Estimates for ideal, clean interfaces

| Crystal | Functional | Remark | Work of separation [J/m²] |
|---|---|---|---|
| P-3m1 BaMg2Sb2(10-11) on P42/mnm ZnSb2O6(100) | ML-predicted r²SCAN+rVV10 | - | 1.09 |
| RuO2(101)/Te3SeO8(001) interface | ML-predicted r²SCAN+rVV10 | this method failed a lab check: work of separation | 0.59 |
| LiCoO2(10-14)/Cu3VSe4(100) interface | ML-predicted r²SCAN+rVV10 | - | 0.84 |
| TiIr3(100)/CsPbF3(100) interface | ML-predicted r²SCAN+rVV10 | this method failed a lab check: work of separation | 1.27 |